Output of a DFT surrogate for real and hypothetical materials (not calculations):

La2Ru2Si2C (C2/m); ML-r2SCAN; ρλ along the worst axis: 38 ×10⁻¹⁶ Ω m²
Li4Ca4AgBiW6O24 (P21/c, No. 14); ML-r2SCAN+U; density ρ: 6.8 g/cm3
Rh3Ag4Zn4 (Immm); ML-r2SCAN; total solar absorptance of an opaque surface: 37 %
Tl3SbCl6 (P42/m, No. 84); ML-r2SCAN+rVV10; hole effective mass mh* in the (001) plane: 1.4 m₀
InGaO3 (P63/mmc, No. 194), point defect Cl_O; ML-HSE06 (remark: further charges may be stable); donor ionization energy (+/0): 0.0 eV
K3SrSn2O9 (Cm); ML-r2SCAN; estimated lowest direct bandgap: 0.6 eV
CaLaAu2Sn2 (P-3m1, No. 164); ML-r2SCAN; T_lum (film thickness 10 nm): 30 %
glassy B0.94Al0.06O1.5; ML-r2SCAN with HSE06's shift (remark: a learned potential made the glass; this method failed a lab check); refractive index at a wavelength of 633 nm: 1.48
Be2GeO4 (I-42m, No. 121); ML-r2SCAN; averaged LO-phonon energy ELO: 107 meV
CdZnGeSe4 (P-3m1); ML-r2SCAN+rVV10; estimated lowest direct bandgap: 0.7 eV
MnGe (P6/mmm, No. 191); ML-r2SCAN; spin polarisation at the Fermi level: -3 %
Ra2YScTe5 (Cmc21); ML-r2SCAN+rVV10; density ρ: 6.0 g/cm3
Si3N4 (P31c, No. 159), point defect C_N, optimal growth conditions for forming the defect; ML-r2SCAN with HSE06 band edges (remark: further charges may be stable); defect formation energy at the valence band maximum (q = 0): 1.7 eV
Si9H16N2O7Mo (P21, No. 4); ML-r2SCAN + SOC; r²SCAN bandgap including SOC: 2.8 eV
CsKNa2Li12Si4O16 (I4/m, No. 87); ML-r2SCAN; ab-plane effective electron mass: 0.6 m₀
SrZn2As2 (Pnma, No. 62); ML-r2SCAN; zero-point vibrational energy: 25 meV atom⁻¹
UY4In (F-43m, No. 216); ML-r2SCAN; magnitude of the spin polarisation P at the Fermi energy: 1 %
AgFeO2 (R-3m, No. 166); ML-r2SCAN; largest phonon frequency in the Brillouin zone: 650 1/cm
ScNi2Sn (Fm-3m, No. 225); ML-r2SCAN; R(650 nm): 52 %
Rb3EuSi2O7 (P63/mmc, No. 194); ML-r2SCAN; me* along c: 11 m₀
amorphous Si47Al30Hf12In11 oxide; ML-r2SCAN+rVV10 (remark: a learned potential made the glass); cation coordination number (mean): 4.5
cubic Nb3Sn(100) on cubic Cu(110), coincidence cell 3; ML-r2SCAN+rVV10; d_min (film–substrate): 2.5 Å
Tl2HgBi4S8 (C2/c, No. 15); ML-r2SCAN+rVV10 shifted to the HSE06 gap; limiting efficiency of a 0.5-micrometre-thick solar cell based on the direct absorption spectrum: 21 %
MgPNS2 (P-3, No. 147); ML-r2SCAN; vibrational Helmholtz energy A_vib at 50 K: 69 meV atom⁻¹